# Neural-network predictions for known or invented materials (not simulated directly)

ML-r2SCAN+rVV10 run on Tl4Hg15Se5 (P-3m1) finished: average volume per atom = 27.9 Å³/atom
ML-r2SCAN meta-GGA run on TaNbW2 (F-43m) finished: optical reflectivity R at 450 nm = 52.7 %
ML-r2SCAN meta-GGA run on HfTiAlZnCu4 (P4/mmm) finished: ε′(633 nm) = -0.3
ML-r2SCAN meta-GGA run on La4Cu2SO7 (Cc) finished: highest zone-center longitudinal optical phonon frequency = 624 cm-1
ML-r2SCAN+rVV10 run on non-crystalline Y25.6Hf6.4Zr3Ge2.6O62.4 (remark: a learned potential made the glass) finished: average bond length = 2.226 Å
ML-r2SCANh, of the electrons alone, at long wavelengths run on MgCdSn2N4 (I-4) finished: real part of the refractive index = 2.49
ML-r2SCAN meta-GGA run on GePtNb2 (F-43m) finished: electronic DOS at the Fermi energy = 0.507 per eV per atom
ML-r2SCAN+U and HSE06 run on LaCrFeBF12 (C2/m) finished: electronic dipole polarizability = 14.4 Å³ per formula unit
ML-r2SCAN meta-GGA run on Nd2GaO3N (I4mm) finished: electronic dipole polarizability = 13.3 Å³ per formula unit
ML-r2SCAN meta-GGA run on TiTaMn (Imma) finished: maximum plasma frequency = 3.83 eV
ML-r2SCAN+rVV10 with HSE06 band edges run on KRbNaInAs2 (Cmce), point defect Ge_As, growth conditions most conducive to defect formation (remark: further charges may be stable) finished: E_form at the VBM (q = 0) = 0.96 eV
ML-r2SCAN+rVV10 run on Ge4OS3 (P-1) finished: Poisson ratio = 0.203
ML-r2SCAN+rVV10 run on O16H17Ba (P21) finished: valence-band separation E_v1 − E_v2 = 0.006 eV
ML-r2SCAN meta-GGA run on KNaThF6 (P-3) finished: Fröhlich polaron constant α of conduction electrons = 17.6
ML-r2SCAN+rVV10 run on NiSi(111) deposited on Mo2N(001) finished: minimum distance across the interface d_min = 1.92 Å
ML-r2SCAN meta-GGA run on Li3Y2Co2 (Cmmm) finished: Debye-averaged speed of sound = 2.51 km s⁻¹
ML-DFT (PBEsol) run on NbTaMnGaC2 (P-6m2) finished: energy of the lowest non-ferromagnetic order relative to the ferromagnetic state = -5 meV per magnetic atom
ML-r2SCAN meta-GGA run on Sr2HgSbAs (P-1), absolute temperature 300 K finished: C_V/V = 1.28 MJ/(m³ K)
ML-r2SCAN+U run on Ca2TaCrO6 (P21/m) finished: stiffness matrix element C12 = 108 GPa
ML-r2SCAN meta-GGA run on CsLiYInCuTe4 (P-6m2) finished: optical reflectivity R at 450 nm = 30.8 %
ML-r2SCAN+U run on Zn4Al3CrSiBO14 (P1) finished: stiffness matrix element C11 = 259 GPa
ML-r2SCAN+rVV10 run on Fr2RbBiCl6 (Fm-3m) finished: stiffness matrix element C11 = 44 GPa
ML-r2SCAN meta-GGA run on Mg2Pd3O8 (C2/m) finished: vib. free energy (600 K) = -17 meV per atom
ML-r2SCAN+U shifted to the HSE06 gap run on perovskite RbUO3 finished: direct absorption edge (α = 1 μm⁻¹) = 5.12 eV
ML-HSE06 hybrid DFT run on BaLa2F8 (P4/mmm) finished: sub-bandgap reflectance = 0.0425
ML-r2SCAN meta-GGA run on La4RhTe3 (Pm) finished: Poisson ratio = 0.300
ML-r2SCAN meta-GGA run on La2Co2Ge2C (C2/m) finished: maximum plasma frequency = 2.82 eV
ML-r2SCAN meta-GGA run on Li3Y2TiS6 (C2/m) finished: electron DOS mass m_de = 1.85 m_e
ML-r2SCAN+rVV10 run on Sr3CaGa4Bi4 (Cmcm) finished: ρ_calc = 6.45 g cm⁻³
ML-r2SCAN+U shifted to the HSE06 gap run on La2MgO4 (Cmce) finished: predicted energy difference ΔE (absorption onset minus band gap) = 0.663 eV
ML-r2SCAN+rVV10 run on Ba3Pr2Te2S4 (R-3m) finished: ab-plane effective electron mass = 0.42 m_e
ML-r2SCAN meta-GGA run on W5Ir6Pt (Immm) finished: interband ε_2 at 3 eV = 26.8